Estimated by a model fitted to DFT

When Im-3m Ta(110) on a Pnnm PtGe2(110) substrate is calculated with ML-predicted r2SCAN+rVV10, the work of interfacial separation is 3.3 J m⁻².
When P2_1/m ZrSe3(001) on a F-43m GaP(100) substrate is calculated with ML-predicted r2SCAN+rVV10, the work of interfacial separation is 0.31 J m⁻².
We ran ML-predicted r2SCAN+rVV10 on P-4m2 InGaSb2(100) [zincblende (110)] on a R-3m Ba2PCl(10-14) substrate and found that its work of interfacial separation is 0.74 J m⁻².
We ran ML-predicted r2SCAN+rVV10 on Im-3m Nb(110) on a R3m NiS(02-21) substrate and found that its work of interfacial separation is 4.08 J m⁻².
When the interface between AgMg(110) and BaO(110) is calculated with ML-predicted r2SCAN+rVV10 (remark: this method failed a lab check: a work of adhesion's change between two substrates), the work of separation (WoS) is 1.02 J m⁻².
When Fm-3m GeTe(100) on an I-42d AgGaS2(101) substrate is calculated with ML-predicted r2SCAN+rVV10, the work of interfacial separation is 0.57 J m⁻².
When P6_3/mmc Ti2AlN(10-10) on an I4/mmm HfH2(112) substrate is calculated with ML-predicted r2SCAN+rVV10, the work of interfacial separation is 1.7 J m⁻².
We ran ML-predicted r2SCAN+rVV10 on Fm-3m KH(110) on a Pnma SrY2O4(001) substrate and found that its work of interfacial separation is 0.69 J m⁻².